ML-r²SCAN+rVV10 gives the (100) surface of PdAsSc in P2_13 an ionisation energy of 4.15 eV.
ML-DFT-HSE06 gives BaSiF6 in R-3m a high-frequency dielectric constant of 2.15.
ML-DFT-HSE06 predicts that Al vacancy in RbAlS3 in P21/c (remark: further charges may be stable) has a trap level E_t − E_v (−/0) of 1.13 eV.
ML-r²SCAN+rVV10 gives ML Bi2Se3 on a Ti2CCl2 electrode an unrelaxed separation energy per unit area of 0.24 J/m^2.
ML-DFT-HSE06 gives CaAlCrO4 in Pmma an estimated energy gap of 4.63 eV.
ML-r²SCAN+rVV10 predicts that the (110) surface of Mg2CdS3 in Cmc21 has an ionisation energy of 6.78 eV.
ML-DFT-r2SCAN gives NiW2 in Fd-3m (remark: without LO-TO splitting) a maximum zone-center phonon frequency (no LO-TO splitting) of 294 cm^-1.
ML-DFT-HSE06 predicts that CaIrBO5 in P-1 has a high-frequency dielectric constant of 8.9.
ML-DFT-r2SCAN gives amorphous Y47Zr38Hf15 oxide (remark: a learned potential made the glass) a static dielectric constant of 21.0.
ML-DFT-r2SCAN gives Na2BaCl4 in Pbam an electron effective mass m* of 0.50 m₀.
ML-r²SCAN+U predicts that RbLiSe in Cmcm has a heat of formation of -1.36 eV per atom.
ML-DFT-r2SCAN gives the (101) surface of HoCu3Ir in Pnma a work function of 3.73 eV.
ML-r²SCAN with hybrid band edges gives amorphous Hf0.8N0.2O1.9 on GaN (remark: a learned potential made the glass; this method failed a lab check) a conduction-band offset ΔE_c (Hf0.8N0.2O1.9 relative to GaN) of 1.67 eV.
ML-DFT-r2SCAN predicts that the (310) surface of Zn2MnO4 in Fd-3m has a surface energy per unit area of 1.24 J/m^2.
ML-DFT-HSE06 predicts that the (110) surface of FeCrTeO6 in P42nm (from the bulk band edges) has an ionisation energy of 8.14 eV.
ML-r²SCAN+rVV10 with HSE06 band edges predicts that Nb5B6(010) on top of Cr2O3(0001) (remark: this method failed a lab check) has an electron barrier height of 1.35 eV.
ML-DFT-r2SCAN gives BiAsTeSeS in R3m an estimated energy gap of 0.79 eV.
an ML model of the study of adsorption in HSE06 (starting from r²SCAN+rVV10's structures) gives the (110) surface of YCu3Al2 in Cmmm a sulfur adsorption energy calculated with the HSE06 hybrid functional of -2.77 eV.
ML-DFT-r2SCAN gives the (11-21) surface of NbGaSi in P3_212 a r2SCAN-calculated hydrogen adsorption energy ΔE_H of -0.47 eV.
ML-HSE06+SOC predicts that the Ge0.875Si0.125/Al0.5625Ga0.4375As0.6875P0.3125 heterojunction on Al0.5625Ga0.4375P(001) (remark: this method failed a lab check) has a barrier height for holes going from Si0.125Ge0.875 to Al0.5625Ga0.4375As0.6875P0.3125 of 1.06 eV.
ML-DFT-r2SCAN predicts that Ca3MnGeP2S5 in I-42m (remark: without LO-TO splitting) has a maximum zone-center phonon frequency (no LO-TO splitting) of 467 cm^-1.
ML-r²SCAN+U on a learned potential's paths predicts that Sr vacancy (V_Sr) diffusion in SrMoS3 in C2/m (ion charge: 2, path: the easiest) has an activation barrier for hopping of 1.02 eV.
ML-r²SCAN+rVV10 predicts that TiNi2Te6 in C2/m has a free-carrier plasma frequency of 2.78 eV.
ML-DFT-r2SCAN predicts that SrRh2Ge2 in P4/nmm has an estimated energy gap of 0.00 eV.
ML-DFT-r2SCAN predicts that the Cu_W–W_Cu double antisite in LaCu3W4O12 in Im-3 (charge: 0) has a site-exchange energy for two neighboring atoms of 2.37 eV.
ML-DFT-HSE06 predicts that the (100) surface of Ag2BeSiTe4 in P2_1 (from the bulk band edges) has an ionisation energy of 5.30 eV.
ML-DFT-r2SCAN gives MgNb4NiO12 in Amm2 (remark: without LO-TO splitting) a maximum zone-center phonon frequency (no LO-TO splitting) of 880 cm^-1.
ML-r²SCAN+rVV10 predicts that Ca4Mn2InTe7 in R-3 has an average linear thermal expansion coefficient at 300 K of 14.5 ppm/K.
an ML model of a learned potential predicts that amorphous Si21.4Mg9Sc7.1O62.5 has a density (d) of 2.67 g cm⁻³.
ML-r²SCAN and r²SCAN+rVV10 gives MnPS3 in C2/m a static relative permittivity of 8.8.
ML-DFT-r2SCAN gives the (110) surface of Ta4C3V in Pm-3m a work function of 3.95 eV.
ML-DFT-r2SCAN predicts that the Ti_Ni–Ni_Ti double antisite in Ni4TiGeO8 in Immm (charge: 0) has a site-exchange energy for two neighboring atoms of 0.64 eV.